# Properties predicted by machine learning for known or invented materials

Calculations on glassy HfO$_2$-TiO$_2$-Ta$_2$O$_5$ (molar ratio 46.6:39.8:13.6) with ML-r2SCAN+rVV10 (remark: a learned potential made the glass) yield a formation energy of -3.4 eV/atom.
Calculations on R-3m Bi3Se4(0001) on P63mc BeO(11-20) with ML-r2SCAN+rVV10 with HSE06 band edges (remark: this method failed a lab check) yield an electron barrier of 5.5 eV.
Calculations on the PbSnO$_3$/PbTiO$_3$ interface, pseudomorphic on AgNbO$_3$(001) with an ML model of a dielectric-dependent hybrid + SOC (remark: this method failed a lab check) yield a hole barrier from the first layer into the second of -0.6 eV.
Calculations on glassy Si$_{0.7}$B$_{0.08}$H$_{0.22}$ (mass density 2.262 g cm⁻³) with ML-r2SCAN+rVV10 (remark: a learned potential made the glass) yield a Young's modulus of 102 GPa.
With an ML model of the study of adsorption in HSE06 (starting from r2SCAN's structures), we obtain for a (01-12)-oriented surface of Ti$_3$Hf$_{25}$ in R-3m an adsorption energy of H by HSE06 of -1.2 eV.
Calculations on a-Fe$_{81}$Cu$_{15}$Ta$_4$ with ML-r2SCAN meta-GGA (remark: a learned potential made the glass) yield a density of 8.4 g/cm³.
With ML-r2SCAN+rVV10, we obtain for glassy C$_{77}$B$_{12}$N$_{11}$ (mass density 2.944 g cm⁻³) (remark: a learned potential made the glass) a Young's modulus of 568 GPa.
Calculations on Y$_5$Mn$_4$VSbS$_{12}$ in Cmc2$_1$ with ML-r2SCAN meta-GGA yield an energy of formation of -1.7 eV/atom.
Calculations on In$_9$SbPd$_{15}$Au$_4$ in Fm-3m with ML-r2SCAN meta-GGA yield a phonon-limited resistivity at 300 K of 17 μΩ cm.
Calculations on BaNa$_2$SiO$_4$ in R-3 with ML-HSE06 hybrid DFT yield an estimated band gap of 5.5 eV.
Calculations on glassy Y$_2$O$_3$-Ga$_2$O$_3$-TiO$_2$ (molar ratio 36.7:30:33.3) with ML-r2SCAN meta-GGA (remark: a learned potential made the glass) yield a static dielectric constant of 18.
Calculations on the GaAs/GaSb interface, pseudomorphic on AlAs(001) with ML-HSE06 + SOC (remark: this method failed a lab check) yield a hole barrier from the first layer into the second of -1.1 eV.